At the ML-r2SCAN+rVV10 level, a (102)-oriented surface of Cs$_2$RbNp$_3$S$_9$ in Pmc2$_1$ shows a work function Φ of 4.5 eV.

At the ML-DFT-r2SCAN level, a (30-31)-oriented surface of FeBa$_5$ in P6/mmm shows a work function Φ of 2.3 eV.

At the ML-DFT (LDA) level, a (010)-oriented surface of YPbSGe in Cmcm shows a work function Φ of 4.0 eV.

At the ML-DFT-r2SCAN level, a (100)-oriented surface of HgW$_4$O$_{12}$ in Im-3m shows a work function Φ of 5.6 eV.

According to ML-r2SCAN+rVV10, a (103)-oriented surface of Y$_2$Rh$_2$Zn in Immm has a work function Φ of 3.5 eV.

According to ML-DFT-r2SCAN, a (100)-oriented surface of Sr$_3$PdBi$_3$ in C2/m has a work function Φ of 3.1 eV.

According to ML-DFT-r2SCAN, a (102)-oriented surface of LiMgTi$_2$TaN$_2$O$_3$ in P2$_1$/m has a work function Φ of 2.7 eV.

According to ML-DFT-r2SCAN, a (221)-oriented surface of Sm$_2$MgSi$_2$ in P4/mbm has a work function Φ of 3.5 eV.